Surrogate-model predictions

Calculations on a complex of substitutional Mn on the Al sublattice and a V_N vacancy in wurtzite AlN (P63mc) with estimated HSE06 (remark: shallow levels aren't counted) yield a -1/-2 charge-state transition energy above the VBM of 5.11 eV.

Calculations on one S atom in place of a host As atom with Al at an interstitial site as its nearest neighbour in zinc-blende AlAs (F-43m) with ML-HSE06 (remark: shallow levels aren't counted) yield a transition level above valence band (+4/+2) of 0.13 eV.

Calculations on a nearest-neighbor pair of zirconium on the silicon site and rhenium replacing a silicon atom in β-Si3N4 with estimated HSE06 (remark: shallow levels aren't counted) yield a transition level for +2/+1 relative to the VBM of 0.92 eV.

Calculations on substitutional C on the O site immediately neighbouring Sr at a site normally held by Ti in anatase TiO2 with surrogate HSE06 (remark: shallow levels aren't counted) yield a +2/0 thermodynamic level (from VBM) of 3.27 eV.

Calculations on substitutional gallium on the hafnium sublattice next to substitutional antimony on the zirconium sublattice in Hf0.5Zr0.5O2 in hafnia's polar orthorhombic form, with Hf and Zr in alternate (001) planes with surrogate HSE06 (remark: shallow levels aren't counted) yield a ε(+1/0) − E_V of 0.67 eV.

Calculations on substitutional As on the O site next to Cd on the Sc sublattice in cubic Sc2O3 with surrogate HSE06 (remark: shallow levels aren't counted) yield a ε(+2/0) − E_V of 2.51 eV.

Calculations on one K atom in an interstitial position adjacent to a single Sb atom replacing Si in diamond cubic Si with ML-estimated HSE06 (remark: shallow levels aren't counted) yield a location of ε(+2/0) above the valence band edge of 1.03 eV.

With surrogate HSE06, we obtain for the Fe_Mg substitutional defect in the first coordination shell of substitutional Re on the Mg site in rock-salt MgO (remark: shallow levels aren't counted) a ε(+3/+2) above the valence band maximum of 2.47 eV.

With surrogate HSE06, we obtain for Ba occupying one In site directly beside one Mg atom in place of a host In atom in cubic InP (F-43m) (remark: shallow levels aren't counted) a ε(-1/-2) − E_V of 0.7 eV.

With ML-predicted HSE06, we obtain for the S_O-Be_i pair in beta-Ga2O3 (remark: shallow levels aren't counted) a (+4/+2) level measured from the valence band maximum of 1.1 eV.

With ML-HSE06, we obtain for Re on the Ga sublattice in the first coordination shell of interstitial Ni in wurtzite GaN (remark: shallow levels aren't counted) a transition level for +3/+2 relative to the VBM of 0.59 eV.

Calculations on interstitial Be next to interstitial Cr in diamond-cubic Ge with surrogate HSE06 (remark: shallow levels aren't counted) yield a E(+2/+1) − E_VBM of 0.13 eV.